Output of a DFT surrogate (not calculations).

ML-DFT (r2SCAN) predicts that cobalt manganese sulfide (Co<sub>5</sub>MnS<sub>8</sub>) [F-43m] has a states at the Fermi level of 0.21 per eV per atom.

ML-DFT (r2SCAN) predicts that Ag<sub>3</sub>Ir<sub>3</sub>Ga<sub>2</sub> intermetallic [R3m] has a states at the Fermi level of 0.41 per eV per atom.

ML-DFT (r2SCAN) gives InRbSi<sub>12</sub>Te<sub>4</sub> [Pmma] a states at the Fermi level of 0.12 per eV per atom.

ML-DFT (r2SCAN) gives Bi<sub>8</sub>Te<sub>4</sub>Se<sub>3</sub>S [R-3m] a states at the Fermi level of 0.055 per eV per atom.

ML-DFT (r2SCAN) gives CePt<sub>2</sub>Al<sub>3</sub> intermetallic [P6/mmm] a states at the Fermi level of 0.57 per eV per atom.

ML-DFT (r2SCAN) predicts that MgRh<sub>7</sub> intermetallic [Fm-3m] has a states at the Fermi level of 1.0 per eV per atom.

ML-DFT (r2SCAN) gives Y<sub>5</sub>Ag<sub>4</sub>In intermetallic [P4/mmm] a states at the Fermi level of 0.63 per eV per atom.

ML-DFT (r2SCAN) gives Pd<sub>3</sub>Mg<sub>3</sub>Hf<sub>2</sub>Dy<sub>3</sub>Ca<sub>2</sub>I<sub>2</sub> [P-62m] a states at the Fermi level of 0.67 per eV per atom.